Estimates, from a fitted model

Columns: ML-estimated phonon thermal conductivity [W/(m K)]; ML-estimated Young's modulus [GPa]; ML-estimated bulk modulus [GPa]
Tm2YbZn2 [P-3m1, trigonal], 3.21, 61, 47.9
Mg2SiSe2S2, 3.08, 70, 53
Sr0.752Eu0.188Fe4Sb12.08, 1.56, 120, 86
Ca2In3Bi3Pd15, 1.37, 100, 121
Ag3PdBi2, 0.57, 55, 81
IrGe2, 5.8, 110, 166
Lu2Sc6S3Cl2O8, 5.4, 130, 108
CsNb2Se2, 2.47, 59, 40.0
LaTeO, 3.95, 80, 69
CeZr4Bi12, 1.11, 75, 67
NiSi0.86Cu0.14, 5.1, 200, 179
TiSiRh2, 7.0, 250, 217
Yb0.846Ce0.094Os4Sb12.07, 1.47, 140, 107
Sr2CaBi2 [Cmc21, orthorhombic], 1.07, 43, 30.1
La9Ga4Ge5Sb3Te23, 0.79, 56, 44.0
V0.3Cd0.7Fe1.1Sb, 2.52, 100, 85